Surrogate-model predictions for possibly hypothetical materials (not simulated directly).

When a (001) slab of Ag3AsSe4 [I-42m] is calculated with ML-r2SCAN+D4, the surface energy is 0.29 J m-2.
We ran ML-r2SCAN+rVV10 on amorphous Ta0.36Bi0.35Nb0.29O2.15 (remark: a learned potential made the glass) and found that its material density is 7.06 g cm⁻³.
When SrMg2CdO4 (strontium magnesium cadmium oxide) [R-3m] is calculated with ML-DFT-r2SCAN, the estimated VBM–CBM gap is 2.76 eV.
We ran ML-DFT-HSE06 on InSb2Se3 [C2/m] and found that its estimated VBM–CBM gap is 0.07 eV.
We ran ML-r2SCAN+rVV10 on K2Na2P2S6 [C2/m] and found that its hole eff. mass is 1.82 m₀.
When amorphous Se0.67Sb0.15P0.12Ge0.06 is calculated with ML-DFT-r2SCAN (remark: a learned potential made the glass), the total dielectric constant (electronic + ionic) is 15.0.
We ran ML-DFT-r2SCAN on Pb3Sn7O20 [Cmmm] and found that its compression modulus is 186 GPa.
When amorphous Si0.48Al0.37Sn0.15 is calculated with ML-DFT-r2SCAN (remark: a learned potential made the glass), the formation energy E_f is 0.12 eV per atom.
When a Mg2Ge(111)/Si(111) junction, fit 2 is calculated with ML-r2SCAN+rVV10 (remark: this method failed a lab check), the work of separation is 1.51 J m-2.
We ran ML-r2SCAN+U on the In_Nb + Nb_In antisite pair in indium orthoniobate (InNbO4) [Cmmm] (charge: 0) and found that its site-exchange energy for two neighboring atoms is 0.48 eV.
When ordered Mg0.75Zn0.125Cd0.125S [P3m1] (absolute temperature 300 K) is calculated with ML-DFT-r2SCAN, the isotope-pure lattice thermal conductivity (LTC) is 12.9 W/m-K.
We ran ML-DFT-r2SCAN on KSmO2 (potassium samarium oxide) [P6_3/mmc] and found that its low-frequency dielectric constant is 14.5.
We ran ML-DFT-r2SCAN on the a-SiO2/a-HfO2 interface with Ti–Al oxide interlayer (cation ratio 75:25) (remark: a learned potential made the glass; this method failed a lab check; the HfO2 is largely crystalline) and found that its ΔVt is 0.006 V.
We ran ML-DFT-r2SCAN on ScCu deposited on Ge(001) and found that its interface energy per unit area is -1.00 J m-2.
When CaSn3 deposited on ZnO(0001) is calculated with ML-r2SCAN with HSE06 band edges (remark: this method failed a lab check), the n-type Schottky barrier is -0.09 eV.
When ZrPb3O8 (zirconium lead oxide) [Pmn2_1] is calculated with ML-DFT-r2SCAN, the isotropic average of the lattice thermal conductivity tensor at 300 K without isotopic disorder (phonon Boltzmann equation, r2SCAN meta-GGA) is 7.0 W/m-K.